Estimates for ideal, clean interfaces

We ran estimated r²SCAN+rVV10 on Ta(110) (Im-3m) covered by TaB(111) (Cmcm) and found that its W_sep is 5.38 J/m2.

We ran estimated r²SCAN+rVV10 on BaSnF6(01-12) (R-3) covered by LiPb(10-11) (R-3m) (remark: this method failed a lab check: work of separation) and found that its W_sep is 0.94 J/m2.

We ran estimated r²SCAN+rVV10 on Y2C3(110) (I-43d) covered by YGe3(010) (Cmcm) and found that its W_sep is 2.28 J/m2.

When BaCu2O2(100) (I4_1/amd) covered by ZnGeN2(010) (Pna2_1) is calculated with estimated r²SCAN+rVV10, the W_sep is 1.75 J/m2.